Estimates from a network trained on simulations (not simulated directly)

When MnFe6Ge [Fm-3m] is calculated with ML-DFT-r2SCAN, the plasma frequency is 3.93 eV.
When Pt6Cu2Al [P42/mnm] is calculated with ML-DFT-r2SCAN, the plasma frequency is 4.20 eV.
When BaCaZnIn4Cu3 [P-4m2] is calculated with ML-DFT-r2SCAN, the plasma frequency is 4.84 eV.
We ran ML-DFT-r2SCAN on Hf3As2 [P4/m] and found that its plasma frequency is 2.61 eV.